# Estimates from a network trained on simulations for possibly hypothetical materials (not first-principles results)

ML-DFT (r2SCAN) run on Ti2Ga3/c-BN(110) finished: specific interface energy γ_i = 3.1 J m⁻²
ML-DFT (r2SCAN) run on Ru/c-BN(001) finished: specific interface energy γ_i = 4.9 J m⁻²
ML-DFT (r2SCAN) run on AuSb2/ZnO(000-1) finished: specific interface energy γ_i = 1.1 J m⁻²
ML-DFT (r2SCAN) run on ErZn12/Ge(001) finished: specific interface energy γ_i = 0.8 J m⁻²
ML-DFT (r2SCAN) run on LaCu2/6H-SiC(000-1) finished: specific interface energy γ_i = 1.3 J m⁻²
ML-DFT (r2SCAN) run on Zn/6H-SiC(000-1) finished: specific interface energy γ_i = 1.6 J m⁻²
ML-DFT (r2SCAN) run on Hf2Ga on BAs(001) finished: specific interface energy γ_i = 0.5 J m⁻²
ML-DFT (r2SCAN) run on HfC on GaSb(110) finished: specific interface energy γ_i = 0.9 J m⁻²
ML-DFT (r2SCAN) run on Rh/AlP(001) finished: specific interface energy γ_i = -0.7 J m⁻²
ML-DFT (r2SCAN) run on Pd2B/AlP(001) finished: specific interface energy γ_i = 0.6 J m⁻²
ML-DFT (r2SCAN) run on Ni3Sb on Si(111), with segregated Mo finished: specific interface energy γ_i = -0.2 J m⁻²
ML-DFT (r2SCAN) run on CuTe/GaN(000-1) finished: specific interface energy γ_i = 1.5 J m⁻²
ML-DFT (r2SCAN) run on LaSi on InAs(110) finished: specific interface energy γ_i = -0.8 J m⁻²
ML-DFT (r2SCAN) run on Zr2Pd/Ga2AsSb(001) finished: specific interface energy γ_i = -0.4 J m⁻²
ML-DFT (r2SCAN) run on NiB/Si(110), with Te segregation finished: specific interface energy γ_i = 0.8 J m⁻²
ML-DFT (r2SCAN) run on Sc3Si5/InP(001) finished: specific interface energy γ_i = 0.1 J m⁻²